Estimates for ideal, clean interfaces

* NaLuS$_2$(10-14) (R-3m)/KO(110) (Cmce) interface: ML-estimated r²SCAN+rVV10 work of separation W$_{sep}$ 0.79 J/m^2
* MgB$_9$N(0001) (R-3m)/Si$_2$N$_2$O(100) (Cmc2$_1$) interface: ML-estimated r²SCAN+rVV10 work of separation W$_{sep}$ 2.67 J/m^2